# Surrogate-model predictions for materials that may not exist

compound & space group & method & ρ(300 K) [μΩ·cm] \\
\hline
Co1 In1 La4 & No. 12 & ML-r2SCAN & 141 \\
As12 C2 Mg3 N2 Ti13 & No. 165 & ML-r2SCAN & 96 \\
titanium monoarsenide & No. 194 & ML-PBEsol & 35 \\
Mg1 Ni2 Ta1 & No. 225 & ML-PBEsol & 36 \\